Machine-learning estimates, not calculations

{"formula": "Ama2 Sr2GeSe4(010) on Pnma GeS(001)", "xc": "ML-estimated r²SCAN+rVV10", "separation work [J m-2]": 0.5}
{"formula": "WC(10-11)/BaPdS2(110)", "xc": "ML-estimated r²SCAN+rVV10", "remark": "this method failed a lab check: work of separation", "separation work [J m-2]": 2}
{"formula": "CuAu3(110)/Ti3Al(0001)", "xc": "ML-estimated r²SCAN+rVV10", "separation work [J m-2]": 3.7}
{"formula": "Ta(110)/Y2Ge2O7(001)", "xc": "ML-estimated r²SCAN+rVV10", "remark": "this method failed a lab check: work of separation", "separation work [J m-2]": 2.4}